However they are worded, all statements below give machine-learned estimates of the named method's results, not calculations or measurements. Some random noise has been added.

In ML-HSE06, the neutral-pair binding energy (positive when the pair is more stable than its separate neutral parts) associated with the 1NN complex of P on a host lattice site with one Li atom in an interstitial position in silicon is 0.4 eV.
System: the defect in germanium made by adding Cr at an interstitial site to the Te3V cluster (remark: all defects neutral); functional: ML-HSE06; interstitial trapping energy: 1.42 eV.
Modelling Ge (Fd-3m) containing a single Bi atom replacing Ge and a substitutional N atom as nearest neighbours with ML-HSE06, one finds that the binding energy (separated minus paired, all defects neutral) is 1.2 eV.
Q: What is the ML-HSE06 capture energy (drop in energy on adding one neutral interstitial to the neutral cluster) for an extra Co atom between lattice sites held at a dopant-vacancy complex of composition Sb3V in germanium? A: 2.4 eV.
The short answer is that the ML-HSE06 neutral-interstitial binding energy for a vacancy decorated with one Bi on adjacent substitutional sites in germanium after capturing an extra Hf atom between lattice sites is about 2.98 eV.
System: the complex formed when the Cr interstitial joins the dopant-decorated vacancy In2V in germanium (remark: all defects neutral); functional: ML-HSE06; binding energy of the added interstitial: 2.0 eV.
Our ML-HSE06 estimate of the total association energy (energy released when the vacancy and all dopants come together, all species neutral) for a monovacancy with one Te and two In substituted in its first shell in silicon is 6.24 eV.
Using ML-HSE06, we find that the neutral complex binding energy for the first-neighbour pair formed by Hf occupying one Ge site and substitutional Sr in Ge is 1.96 eV.
The table lists the ML-HSE06 binding energy (separated minus paired, all defects neutral) for the 1NN complex of a single N atom replacing Si with the Cu interstitial in silicon as 1.6 eV.
Turning to Li occupying one Ge site in the first coordination shell of C substituting for Ge in Ge (Fd-3m), the ML-HSE06 binding energy (cost of moving the two defects far apart, all species neutral) amounts to 1.09 eV.
In this work, the interstitial binding energy (relative to the existing neutral cluster and a distant neutral interstitial, positive if bound) for an interstitial Li atom trapped by a vacancy decorated with two Ge on adjacent substitutional sites in Si (Fd-3m) at the ML-HSE06 level is 1.5 eV.
